Values estimated by a neural network for possibly hypothetical materials

With ML-HSE06, we obtain for Ga2Te3 [I41md] a below-gap reflectance of 0.200.
With ML-HSE06, we obtain for CaBa2P2 [No. 36] a below-gap reflectance of 0.194.
With ML-r2SCAN, we obtain for SnCuHo3S7 [No. 173] a below-gap reflectance of 0.208.
With ML-HSE06, we obtain for V4YGd3O16 [No. 21] a below-gap reflectance of 0.104.
With ML-r2SCAN, we obtain for VBa2Li3N4 [No. 15] a below-gap reflectance of 0.167.
Calculations on Ag2MoO4 [Fddd] with ML-r2SCAN yield a below-gap reflectance of 0.126.
Calculations on Ca2Ga(CN2)2N [P21] with ML-r2SCAN yield a below-gap reflectance of 0.103.
Calculations on LaY3Zn8Sb4O24 [P-1] with ML-r2SCAN and HSE06 yield a below-gap reflectance of 0.106.
With ML-HSE06, we obtain for Ca2CoVO6 [P21/m] a below-gap reflectance of 0.181.
With ML-HSE06, we obtain for C10H12Gd2O14 [No. 2] a below-gap reflectance of 0.0551.
Calculations on AlP2 [No. 14] with ML-r2SCAN yield a below-gap reflectance of 0.237.
With ML-HSE06, we obtain for VP2S6 [No. 84] a below-gap reflectance of 0.194.
Calculations on Y(OH)3 [P63/m] with ML-r2SCAN and HSE06 yield a below-gap reflectance of 0.070.
With ML-r2SCAN, we obtain for K2Ba2C3O9 [No. 199] a below-gap reflectance of 0.0531.
Calculations on TiCa4N4 [No. 2] with ML-HSE06 yield a below-gap reflectance of 0.158.
Calculations on langasite-type Ba3Co3TeO14P2 with ML-HSE06 yield a below-gap reflectance of 0.076.
Calculations on Fr2PaF7 [C2/c] with ML-HSE06 yield a below-gap reflectance of 0.0478.
Calculations on SnCd2Rb3F9 [No. 119] with ML-r2SCAN yield a below-gap reflectance of 0.0545.
With ML-HSE06, we obtain for GeSbSe4 [P-1] a below-gap reflectance of 0.229.
With ML-HSE06, we obtain for SnSbF7 [No. 1] a below-gap reflectance of 0.0552.
With ML-r2SCAN and r2SCAN+rVV10, we obtain for SiNiSO2 [No. 160] a below-gap reflectance of 0.115.
Calculations on CuSn2OF6 [No. 9] with ML-HSE06 yield a below-gap reflectance of 0.0679.
With ML-HSE06, we obtain for Pb(SCN)2 [C2/c] a below-gap reflectance of 0.135.
Calculations on Sn2Ca2Ba [No. 164] with ML-r2SCAN and r2SCAN+rVV10 yield a below-gap reflectance of 0.318.
Calculations on PdYF5 [P-1] with ML-HSE06 yield a below-gap reflectance of 0.0430.
Calculations on V2MnO4 [No. 71] with ML-HSE06 yield a below-gap reflectance of 0.143.
Calculations on Ti3Sm2O9 [No. 165] with ML-HSE06 yield a below-gap reflectance of 0.158.
Calculations on CHf3O8 [No. 152] with ML-HSE06 yield a below-gap reflectance of 0.105.
Calculations on AlInTeO6 [No. 163] with ML-HSE06 yield a below-gap reflectance of 0.096.
With ML-r2SCAN+U and HSE06, we obtain for Fe(SO3)F [P21/c] a below-gap reflectance of 0.075.
Calculations on Ti3HfZn4O12 [No. 107] with ML-HSE06 yield a below-gap reflectance of 0.135.